At the ML-DFT-r2SCAN level, Sc6NbIn5 (Cmmm) shows a ρλ of 28.3 ×10⁻¹⁶ Ω m².